These calculated values have been blurred a little, so none is exact.

We report the approximate r²SCAN grain boundary segregation energy for the lowest-energy site for B dissolved in Ir at 650 K as about -1.82 eV.
Property: grain boundary segregation energy for the lowest-energy site; system: Y in Au at 900 K; approximate r²SCAN value: -0.52 eV.
Q: What is the approximate r²SCAN grain boundary segregation energy for the lowest-energy site for Hf dissolved in Ru at 550 K? A: about -1.0 eV.
If approximate r²SCAN is used for technetium in hexagonal close-packed cobalt at 400 K, the resulting grain boundary segregation energy for the lowest-energy site is -0.56 eV.
The approximate r²SCAN grain boundary segregation energy for the lowest-energy site for Zr in Ni at 900 K is about -1.26 eV.
Checked the approximate r²SCAN grain boundary segregation energy for the lowest-energy site for vanadium in hexagonal close-packed cobalt at 850 K and got about 0.1 eV.
Property: grain boundary segregation energy for the lowest-energy site; system: Mn dissolved in Ru at 600 K; approximate r²SCAN value: -0.5 eV.
For S dissolved in Ta at 450 K, the grain boundary segregation energy for the lowest-energy site at the approximate r²SCAN level of theory is -3.7 eV.
[approximate r²SCAN] The grain boundary segregation energy for the lowest-energy site for Na dissolved in Al at 400 K is about -1.0 eV.
The approximate r²SCAN data give the grain boundary segregation energy for the lowest-energy site for Bi dissolved in Co at 850 K as about -1.7 eV.
This section concerns La dissolved in Pt at 900 K, whose grain boundary segregation energy for the lowest-energy site in approximate r²SCAN is about -2.7 eV.
